Estimated by a model fitted to DFT

- α-Al2O3, extra Cu atom between lattice sites directly beside K at an interstitial site: ML-HSE06 binding energy in the neutral charge state 2.57 eV
- wurtzite ZnO (P63mc), B substituting for Zn next to the Al_Zn substitutional defect: ML-estimated HSE06 binding energy evaluated at mid-gap -0.49 eV
- monoclinic HfO2 (P21/c), first-neighbour pair formed by an interstitial Fe atom and a single N atom replacing O: ML-HSE06 energy lowering upon pairing, N_O(+2) + Fe_i(+3) → N_O–Fe_i(+5) -0.61 eV
- α-quartz SiO2, C_O-Li_Si pair: estimated HSE06 binding energy for C_O(+2) + Li_Si(-1) → C_O–Li_Si(+1) 8.79 eV